Compound	Symmetry	Case	Theory	Remark	Result
Sr3Mo2AlO9	P63mc	-	ML-r2SCAN+U	-	predicted energy gap 0.94 eV
ordered Bi₂Se₁.₅S₁.₅	R3m, no. 160	-	ML-r2SCAN+rVV10	-	static dielectric constant ε0 56.9
C8H8HoNO9	P-1	O migration by the vacancy mechanism, charge: -2, path: the easiest	ML-HSE06 on a learned potential's paths	-	migration energy barrier 0.96 eV
film of K(110) on BeAl₂O₄(101)	-	-	ML-r2SCAN+rVV10 with HSE06 band edges	-	Ec − EF at the interface 3.40 eV
amorphous Co–P–C alloy (80 at.% Co, 13 at.% P and 7 at.% C)	-	-	ML-DFT (r2SCAN)	a learned potential made the glass	mass density 8.19 g/cm³
a-SiTaTiON (26.1 at.% Si, 6.8 at.% Ta, 2.9 at.% Ti, 43.1 at.% O and 21.2 at.% N)	-	-	an ML model of a learned potential	-	mass density 3.72 g/cm³
Amm2 La₄O₄Se₃(100) on a P6₃/mmc MoTe₂(0001) substrate	-	-	ML-r2SCAN+rVV10 with HSE06 band edges	-	band offset VBM(La₄O₄Se₃) − VBM(MoTe₂) 0.10 eV
P-43m Cu3TaSe4(100) on Cmcm Ta3N5(001)	-	-	ML-r2SCAN+rVV10	this method failed a lab check	interface separation energy 1.07 J m-2
RuBO3	R-3c	-	ML-r2SCANh	-	predicted energy gap 1.49 eV
Y₃Ru₄Si₄(0 0 1) slab	I4/mmm, no. 139	-	an ML model of the study of adsorption in HSE06 (starting from r2SCAN's structures)	-	E_ads(H) from HSE06 -0.36 eV
InAlGe2Te	Imma	(031) surface	ML-r2SCAN+rVV10	-	workfunction 4.54 eV
film of Sn(100) on CaF₂(111)	-	-	ML-r2SCAN+rVV10	this method failed a lab check	work of interfacial separation per unit area 0.28 J m-2